amorphous ZrO$_{2}$ covered by crystalline V$_{3}$AlN$_{4}$, with 7 O/nm² at the interface
functional: ML-r2SCAN meta-GGA
remark: a learned potential made the glass; this method failed a lab check
effective work function (EWF): 5.0 eV

TlV on amorphous HfO2
functional: ML-r2SCAN meta-GGA
remark: a learned potential made the glass; this method failed a lab check
effective work function (EWF): 3.9 eV

amorphous HfO$_{2}$ covered by Mn$_{3}$W
functional: ML-r2SCAN meta-GGA
remark: a learned potential made the glass; this method failed a lab check
effective work function (EWF): 4.0 eV

largely disordered Ni3Sr on amorphous HfO2 with 2 O/nm² between them
functional: ML-r2SCAN meta-GGA
remark: a learned potential made the glass; this method failed a lab check
effective work function (EWF): 3.7 eV

amorphous Al$_{2}$O$_{3}$ covered by Co$_{3}$N
functional: ML-r2SCAN meta-GGA
remark: a learned potential made the glass; this method failed a lab check
effective work function (EWF): 4.4 eV

amorphous Al$_{2}$O$_{3}$ covered by crystalline OsPt
functional: ML-r2SCAN meta-GGA
remark: a learned potential made the glass; this method failed a lab check
effective work function (EWF): 5.4 eV

amorphous HfO$_{2}$ covered by crystalline ReRu, with 7 O/nm² at the interface
functional: ML-r2SCAN meta-GGA
remark: a learned potential made the glass; this method failed a lab check
effective work function (EWF): 5.3 eV

amorphous Al$_{2}$O$_{3}$ covered by Zn$_{3}$Ni
functional: ML-r2SCAN meta-GGA
remark: a learned potential made the glass; this method failed a lab check
effective work function (EWF): 3.8 eV

amorphous Al$_{2}$O$_{3}$ covered by FeY
functional: ML-r2SCAN meta-GGA
remark: a learned potential made the glass; this method failed a lab check
effective work function (EWF): 3.3 eV

amorphous HfO$_{2}$ covered by Tc$_{3}$Lu, with 7 O/nm² at the interface
functional: ML-r2SCAN meta-GGA
remark: a learned potential made the glass; this method failed a lab check
effective work function (EWF): 4.0 eV

amorphous HfO$_{2}$ covered by crystalline HfTaN$_{2}$, with 2 O/nm² at the interface
functional: ML-r2SCAN meta-GGA
remark: a learned potential made the glass; this method failed a lab check
effective work function (EWF): 4.5 eV

amorphous Al$_{2}$O$_{3}$ covered by SrNi
functional: ML-r2SCAN meta-GGA
remark: a learned potential made the glass; this method failed a lab check
effective work function (EWF): 3.3 eV

amorphous HfO$_{2}$ covered by Cd$_{3}$Pd, with 2 O/nm² at the interface
functional: ML-r2SCAN meta-GGA
remark: a learned potential made the glass; this method failed a lab check
effective work function (EWF): 4.7 eV

CoTc on amorphous Al2O3
functional: ML-r2SCAN meta-GGA
remark: a learned potential made the glass; this method failed a lab check
effective work function (EWF): 4.3 eV

amorphous SiO$_{2}$ covered by W$_{3}$Ru
functional: ML-r2SCAN meta-GGA
remark: a learned potential made the glass; this method failed a lab check
effective work function (EWF): 4.2 eV

amorphous HfO$_{2}$ covered by Ir$_{3}$Lu
functional: ML-r2SCAN meta-GGA
remark: a learned potential made the glass; this method failed a lab check
effective work function (EWF): 4.0 eV

amorphous HfSiO$_{4}$ covered by CdY
functional: ML-r2SCAN meta-GGA
remark: a learned potential made the glass; this method failed a lab check
effective work function (EWF): 3.7 eV

amorphous ZrO$_{2}$ covered by crystalline W$_{3}$Os, with 4.5 O/nm² at the interface
functional: ML-r2SCAN meta-GGA
remark: a learned potential made the glass; this method failed a lab check
effective work function (EWF): 4.4 eV

amorphous HfSiO$_{4}$ covered by RuIr
functional: ML-r2SCAN meta-GGA
remark: a learned potential made the glass; this method failed a lab check
effective work function (EWF): 4.8 eV

amorphous Al$_{2}$O$_{3}$ covered by Pt$_{3}$Nb, with 7 O/nm² at the interface
functional: ML-r2SCAN meta-GGA
remark: a learned potential made the glass; this method failed a lab check
effective work function (EWF): 6.0 eV

amorphous HfO$_{2}$ covered by Cr$_{3}$Al
functional: ML-r2SCAN meta-GGA
remark: a learned potential made the glass; this method failed a lab check
effective work function (EWF): 3.8 eV

amorphous SiO$_{2}$ covered by crystalline Nb$_{3}$MoN$_{4}$
functional: ML-r2SCAN meta-GGA
remark: a learned potential made the glass; this method failed a lab check
effective work function (EWF): 3.8 eV

amorphous ZrO$_{2}$ covered by Rh$_{3}$Lu
functional: ML-r2SCAN meta-GGA
remark: a learned potential made the glass; this method failed a lab check
effective work function (EWF): 4.2 eV

amorphous Al$_{2}$O$_{3}$ covered by Sn$_{3}$W
functional: ML-r2SCAN meta-GGA
remark: a learned potential made the glass; this method failed a lab check
effective work function (EWF): 4.3 eV

largely disordered Al3Ni on amorphous Al2O3 with 4.5 O/nm² between them
functional: ML-r2SCAN meta-GGA
remark: a learned potential made the glass; this method failed a lab check
effective work function (EWF): 3.5 eV

amorphous ZrO$_{2}$ covered by AuNb
functional: ML-r2SCAN meta-GGA
remark: a learned potential made the glass; this method failed a lab check
effective work function (EWF): 4.2 eV

amorphous Al$_{2}$O$_{3}$ covered by SnSr
functional: ML-r2SCAN meta-GGA
remark: a learned potential made the glass; this method failed a lab check
effective work function (EWF): 3.3 eV

amorphous HfO$_{2}$ covered by crystalline Ru$_{3}$Pt, with 2 O/nm² at the interface
functional: ML-r2SCAN meta-GGA
remark: a learned potential made the glass; this method failed a lab check
effective work function (EWF): 5.0 eV

Y3Ru on amorphous Al2O3
functional: ML-r2SCAN meta-GGA
remark: a learned potential made the glass; this method failed a lab check
effective work function (EWF): 3.4 eV

Nb3Zr on amorphous HfSiO4
functional: ML-r2SCAN meta-GGA
remark: a learned potential made the glass; this method failed a lab check
effective work function (EWF): 4.0 eV

amorphous HfO$_{2}$ covered by crystalline AuNb
functional: ML-r2SCAN meta-GGA
remark: a learned potential made the glass; this method failed a lab check
effective work function (EWF): 4.1 eV

amorphous ZrO$_{2}$ covered by Be$_{3}$Tc, with 2 O/nm² at the interface
functional: ML-r2SCAN meta-GGA
remark: a learned potential made the glass; this method failed a lab check
effective work function (EWF): 3.8 eV